{"formula": "PbTlSr6C2", "sg": "No. 215", "xc": "ML-r²SCAN", "cohesive energy [eV per atom]": 3.39}
{"formula": "Pt4ZnRh3", "sg": "No. 139", "xc": "ML-r²SCAN", "cohesive energy [eV per atom]": 5.25}
{"formula": "Cd3Cr2ZnS7", "sg": "No. 8", "xc": "ML-r²SCAN", "cohesive energy [eV per atom]": 3.34}
{"formula": "CaGeAs2S6", "sg": "No. 1", "xc": "ML-r²SCAN", "cohesive energy [eV per atom]": 3.60}
{"formula": "SnHfPd2", "sg": "No. 123", "xc": "ML-r²SCAN", "cohesive energy [eV per atom]": 5.09}
{"formula": "W2SnMg4O12", "sg": "No. 148", "xc": "ML-r²SCAN", "cohesive energy [eV per atom]": 5.73}
{"formula": "W3C2", "sg": "P2/m", "xc": "ML-r²SCAN", "cohesive energy [eV per atom]": 7.75}
{"formula": "PaBe2Rb3O6", "sg": "No. 164", "xc": "ML-r²SCAN", "cohesive energy [eV per atom]": 5.44}
{"formula": "Zr2Ni4GaAl", "sg": "P-3m1", "xc": "ML-r²SCAN", "cohesive energy [eV per atom]": 5.18}
{"formula": "GaPtCa", "sg": "No. 51", "xc": "ML-r²SCAN", "cohesive energy [eV per atom]": 4.49}
{"formula": "GaZnHf4N2", "sg": "No. 187", "xc": "ML-r²SCAN", "cohesive energy [eV per atom]": 6.04}
{"formula": "W11ZnTi4ZrN20", "sg": "No. 160", "xc": "ML-r²SCAN", "cohesive energy [eV per atom]": 6.56}
{"formula": "ordered NaTa0.5Nb0.5O2", "sg": "No. 51", "xc": "ML-r2SCAN+rVV10", "cohesive energy [eV per atom]": 6.17}
{"formula": "Fe12Cr3W", "sg": "No. 123", "xc": "ML-r²SCAN", "cohesive energy [eV per atom]": 4.50}
{"formula": "SeVON", "sg": "P4/mmm", "xc": "ML-r²SCAN", "cohesive energy [eV per atom]": 4.56}
{"formula": "Pd2Rh3Mn2", "sg": "No. 65", "xc": "ML-r²SCAN", "cohesive energy [eV per atom]": 4.67}
{"formula": "Li3AsO4", "sg": "No. 215", "xc": "ML-r²SCAN", "cohesive energy [eV per atom]": 4.38}
{"formula": "Fe9Co9B8Rh6", "sg": "No. 6", "xc": "ML-r²SCAN", "cohesive energy [eV per atom]": 5.38}
{"formula": "AuCoTa2", "sg": "No. 129", "xc": "ML-r²SCAN", "cohesive energy [eV per atom]": 6.17}
{"formula": "Bi2Sn8In7Mg14Ca7", "sg": "No. 146", "xc": "ML-r2SCAN+rVV10", "cohesive energy [eV per atom]": 2.82}
{"formula": "Rb2CaAs2O7", "sg": "P42/mnm", "xc": "ML-r²SCAN", "cohesive energy [eV per atom]": 4.45}
{"formula": "ZnSr2Sb4", "sg": "No. 115", "xc": "ML-r2SCAN+rVV10", "cohesive energy [eV per atom]": 3.09}
{"formula": "Pt3InNi4Sr2", "sg": "No. 115", "xc": "ML-r²SCAN", "cohesive energy [eV per atom]": 4.54}
{"formula": "Ga18CdP18S", "sg": "No. 1", "xc": "ML-r²SCAN", "cohesive energy [eV per atom]": 3.57}
{"formula": "Pu2BaNa2O7", "sg": "No. 139", "xc": "ML-r²SCAN", "cohesive energy [eV per atom]": 5.39}
{"formula": "La3MgAg", "sg": "Cmcm", "xc": "ML-r²SCAN", "cohesive energy [eV per atom]": 3.39}
{"formula": "Pt10Ga5Zn2Hf", "sg": "No. 139", "xc": "ML-r²SCAN", "cohesive energy [eV per atom]": 5.14}
{"formula": "Co2FeEr", "sg": "No. 166", "xc": "ML-r²SCAN", "cohesive energy [eV per atom]": 4.75}
{"formula": "ordered YPd2As0.5P1.5", "sg": "No. 115", "xc": "ML-r²SCAN", "cohesive energy [eV per atom]": 4.71}
{"formula": "ZnSiP2", "sg": "No. 33", "xc": "ML-r²SCAN", "cohesive energy [eV per atom]": 3.64}
{"formula": "CoCu2AgS4", "sg": "No. 121", "xc": "ML-r²SCAN", "cohesive energy [eV per atom]": 3.66}
{"formula": "SrV3Se6", "sg": "P63/mcm", "xc": "ML-r2SCAN+rVV10", "cohesive energy [eV per atom]": 4.44}